Estimated by a model fitted to DFT

sinoite (disilicon dinitride oxide), complex formed by yttrium on the silicon site and carbon on the nitrogen site by ML-HSE (remark: shallow levels aren't counted) → ε(0/−) − E$_v$ 1.97 eV
HfZrO4 (space group Pc), La on Hf's site next to Zn on Hf's site, an ordered alloy by ML-estimated HSE (remark: shallow levels aren't counted) → ε(2+/+) − E$_v$ 0.38 eV
diamond cubic silicon, complex formed by an iron interstitial and a vacancy by surrogate HSE (remark: shallow levels aren't counted) → ε(0/−) − E$_v$ 0.81 eV
zinc-blende Si$_{0.5}$Ge$_{0.5}$ (space group No. 216), complex formed by indium on the germanium site and aluminum on the silicon site, compositionally ordered alloy by estimated HSE (remark: shallow levels aren't counted) → ε(−/2−) − E$_v$ 0.44 eV
rhombohedral perovskite LAO, complex formed by hafnium on the lanthanum site and gallium on the oxygen site by ML-HSE (remark: shallow levels aren't counted) → ε(6+/4+) − E$_v$ 1.81 eV
beta-gallium(III) oxide (space group No. 12), complex formed by tellurium on the oxygen site and molybdenum on the gallium site by surrogate HSE (remark: shallow levels aren't counted) → ε(5+/3+) − E$_v$ 0.83 eV
magnesia (MgO) (space group No. 225), complex formed by an oxygen vacancy and tin on the magnesium site by ML-HSE (remark: shallow levels aren't counted) → ε(3+/2+) − E$_v$ 1.43 eV
h-boron nitride (space group No. 194), complex formed by zinc on the boron site and tin on the boron site by ML-estimated HSE (remark: shallow levels aren't counted) → ε(0/2−) − E$_v$ 4.27 eV
hafnia (HfO$_2$) (space group No. 29), complex formed by an oxygen self-interstitial and lanthanum on the hafnium site by ML-predicted HSE (remark: shallow levels aren't counted) → ε(−/3−) − E$_v$ 2.42 eV
IGZO (InGaZnO$_4$) (space group No. 10), complex formed by a zinc vacancy and silicon on the gallium site, compositionally ordered alloy by estimated HSE (remark: shallow levels aren't counted) → ε(2+/−) − E$_v$ 0.89 eV
hexagonal gallium(III) nitride, complex formed by sodium on the gallium site and cadmium on the gallium site by surrogate HSE (remark: shallow levels aren't counted) → ε(0/−) − E$_v$ 0.76 eV
β-silicon nitride, complex formed by zirconium on the silicon site and magnesium on the silicon site by surrogate HSE (remark: shallow levels aren't counted) → ε(+/0) − E$_v$ 0.16 eV
wurtzite AlN (space group P63mc), B on Al's site next to Br on N's site by ML-estimated HSE (remark: shallow levels aren't counted) → ε(0/−) − E$_v$ 5.46 eV
3C-silicon carbide (space group No. 216), complex formed by a nitrogen interstitial and a hydrogen interstitial by ML-predicted HSE (remark: shallow levels aren't counted) → ε(+/0) − E$_v$ 0.51 eV
2H-tungsten diselenide (space group No. 194), complex formed by barium on the tungsten site and boron on the tungsten site by surrogate HSE (remark: shallow levels aren't counted) → ε(+/0) − E$_v$ 0.09 eV
B4 zinc(II) oxide, complex formed by phosphorus on the oxygen site and copper on the zinc site by ML-predicted HSE (remark: shallow levels aren't counted) → ε(+/0) − E$_v$ 1.04 eV